ML-r2SCAN with HSE06's shift gives amorphous Co82Hf18 oxide (remark: a learned potential made the glass; this method failed a lab check) an estimated E_g (Tauc) of 3.84 eV.

ML-r2SCAN with HSE06's shift predicts that non-crystalline Si-Hf-Sr-O (cation ratio Si:Hf:Sr = 77:17:6) (remark: a learned potential made the glass; this method failed a lab check) has an estimated E_g (Tauc) of 6.44 eV.